# Predictions of a model fitted to DFT (not simulated directly)

At the ML-r2SCAN with HSE06 band edges level, interstitial Ge in Ra3GeO5 [P4/ncc] (in the growth that favours it most) (remark: further charges may be stable) shows a defect formation energy E^f for a mid-gap Fermi level of 3.37 eV. According to ML-DFT (r2SCAN), a neutral vacant arsenic site (VAs) in B$_3$AsO$_6$ [C2/c, monoclinic] (arsenic-rich environment) has a defect formation energy of 5.56 eV. According to ML-r2SCAN+rVV10, the (100) face of Sn$_2$Bi$_3$Se (tin bismuth selenide) [P4/nmm, tetragonal] has a vacuum work function of 4.16 eV. According to ML-DFT (r2SCAN), Nd$_2$SnPtO$_3$ (neodymium tin platinum oxide) [I$\bar{4}$2d, tetragonal] has a formation energy of -2.52 eV/atom. According to ML-DFT (r2SCAN), non-crystalline lanthanum silicon oxide (La$_{0.55}$Si$_{0.45}$O$_{1.725}$) (remark: a learned potential made the glass) has a formation energy per atom of -3.41 eV/atom. According to ML-r2SCAN+U, epsilon-LiVO(PO$_4$) has a bulk modulus K of 98 GPa. At the ML-r2SCAN with HSE06 band edges level, a native zinc interstitial ($\mathrm{Zn_{i}}$) in Zn$_3$Sc$_2$O$_6$ (zinc scandium oxide) [P$\bar{1}$, triclinic] (remark: further charges may be stable) shows a charge-state transition level (+1/0) referenced to the VBM of 3.64 eV. According to ML-HSE06+D3, W13Tc12Se24S26 [P-6] has a predicted band gap of 1.25 eV. According to ML-r2SCAN with HSE06 band edges, sulfur substituting for phosphorus (SP) in CdP$_2$ (cadmium phosphide) [P4$_3$2$_1$2, tetragonal] (at the defect's most favorable μ limit) (remark: further charges may be stable) has a defect formation energy E^f for a mid-gap Fermi level of 1.44 eV. According to ML-DFT (r2SCAN), RbBa3Ir6O19 [P21] has a shear modulus of 49 GPa. At the ML-DFT (r2SCAN) level, the (110) face of Mo$_5$Si$_6$ (molybdenum silicide) [I4/mmm, tetragonal] shows a surface energy of 2.24 J m-2. According to ML-r2SCAN, averaged at 300 K, over all directions, Sr2PbTiO6 [Fm-3m] has a mean hole effective mass m$_h$* of 1.59 m_0.